crystal	space group	case	method	result
AuPtBa (11-20)	No. 187	-	ML-r²SCAN	workfunction 3.29 eV
Ba2ThMoO6	I4/m	(001) surface	ML-r²SCAN+U	IP 2.35 eV